{"formula": "Li3GdI6", "sg": "C2/m", "xc": "ML-r2SCAN+rVV10", "CBM effective mass [m_e]": 11}
{"formula": "LaYIrF9", "sg": "Pnma", "xc": "ML-r2SCAN meta-GGA", "CBM effective mass [m_e]": 10}
{"formula": "triclinic Ba3 Mg2 Nb4 S18 Sr3", "sg": "P1", "xc": "ML-r2SCAN meta-GGA", "CBM effective mass [m_e]": 1.9}
{"formula": "sodalite-type Mg4P6N12S", "xc": "ML-r2SCAN meta-GGA", "CBM effective mass [m_e]": 0.5}
{"formula": "monoclinic As1 Ru2 Sb1 V2", "sg": "Pm", "xc": "ML-r2SCAN meta-GGA", "CBM effective mass [m_e]": 0.4}
{"formula": "monoclinic As1 Be1 In1 S1", "sg": "Cm", "xc": "ML-r2SCAN+rVV10, without spin-orbit coupling, over all directions", "CBM effective mass [m_e]": 0.24}
{"formula": "monoclinic Al1 Mn1 S5 Sr2", "sg": "P2_1", "xc": "ML-HSE06 with spin-orbit coupling where it matters, over all directions", "CBM effective mass [m_e]": 2.1}
{"formula": "cubic Na1 S8 Sc5", "sg": "F-43m", "xc": "ML-r2SCAN meta-GGA", "CBM effective mass [m_e]": 1.0}
{"formula": "Li2HfBr5Cl", "sg": "I4mm", "xc": "ML-r2SCAN+rVV10", "CBM effective mass [m_e]": 1.5}
{"formula": "triclinic C24H30O18P6Tb2", "sg": "P-1", "xc": "ML-r2SCAN+rVV10", "CBM effective mass [m_e]": 4}
{"formula": "rhombohedral Ag1 Cl22 Rb13 Sn2 Th1", "sg": "R-3", "xc": "ML-r2SCAN+rVV10", "CBM effective mass [m_e]": 12}
{"formula": "Y2CuZrO6", "sg": "P-1", "xc": "ML-r2SCAN meta-GGA", "CBM effective mass [m_e]": 5}
{"formula": "monoclinic Br6 Rb2 Sr1 Te1", "sg": "P2_1/c", "xc": "ML-r2SCAN+rVV10", "CBM effective mass [m_e]": 2.0}
{"formula": "Li3AlH6", "sg": "R-3", "xc": "ML-r2SCAN+rVV10", "CBM effective mass [m_e]": 0.6}
{"formula": "Ga3Te2Se", "sg": "Cmcm", "xc": "ML-r2SCAN+rVV10", "CBM effective mass [m_e]": 0.3}
{"formula": "monoclinic Ba3 Na2 S6 U1", "sg": "C2/m", "xc": "ML-r2SCAN+rVV10", "CBM effective mass [m_e]": 8}